According to ML-r2SCAN meta-GGA, a V3Pd/Ga2AsSb (001) stack has an interfacial energy σ of 0.59 J m-2.

According to ML-r2SCAN with HSE06 band edges, the sulfur vacancy (VS) in H37C27S3Br2O9 (P-1) (at the defect's most favorable μ limit) (remark: further charges may be stable) has a ΔH_f (E_F = E_VBM + E_g/2) of 2.03 eV.